Approximate values: calculated results with some random noise added.

The (0/−1) level relative to the valence band maximum that approximate r2SCAN assigns to the (Mg_Si–P_Si) defect complex in β-Si₃N₄ (P6₃/m) is about 0.68 eV.
For a Cl dopant on a C site paired with a vanadium dopant on a Si site in 4H-SiC, approximate HSE06 gives the pairing energy (energy released on pairing) for neutral pair from neutral constituents as about 2.6 eV.
For Al in place of Ga or In at the interface of In0.25Ga0.75N on GaN(0001) (0.71×10¹⁴ per cm²), we find the approximate r2SCAN change in the band discontinuities ΔEv and ΔEc (In₀.₂₅Ga₀.₇₅N minus GaN) to be about 0.01 eV.
The entry for Mg substituting for Ge at the interface between GaAs and the Ge(110) substrate (1.46 x 10^14 cm^-2) records the approximate HSE06 interface segregation energy E_seg with respect to bulk Ge as -0.42 eV.
At the approximate HSE06 level, the (+2/+1) level relative to the valence band maximum for the (F_O–N_O) defect complex in ferroelectric orthorhombic HfO₂ is about 1.7 eV.
For the upper-bound migration barrier for 2D percolation within the (0 0 1) plane of As migration by the interstitial mechanism in InGaZnO4 (P2/m, ordered crystalline, charge +3), approximate r2SCAN yields 1.65 eV.
Q: What is the approximate HSE06 metastable (+2/+1) level's depth below the conduction band minimum for a vacancy of O next to interstitial H in α-quartz GeO2 (P3121)? A: about 4.0 eV.
In this work, the Ev(In₀.₃₇₅Al₀.₃₁₂₅Ga₀.₃₁₂₅As) - Ev(In₀.₆₈₇₅Al₀.₃₁₂₅As₀.₆₈₇₅P₀.₃₁₂₅) for In0.375Al0.3125Ga0.3125As/In0.6875Al0.3125As0.6875P0.3125 on InP(001) at the approximate HSE06 + spin-orbit coupling level is -0.09 eV.
What does approximate r2SCAN give for the E(d = 3.57 Å) − E(nearest pair) for q = 0 (lowest found) of F on O's site next to N on O's site in rhombohedral LaAlO3 (R-3c)? 0.15 eV.
[approximate r²SCAN+rVV10 with HSE06 band edges] The Ev(HfSeS) - Ev(WSTe) for WSTe on HfSeS (remark: unreliable, as it has next to no gap; this method failed a lab check: barrier for holes) is -0.6 eV.
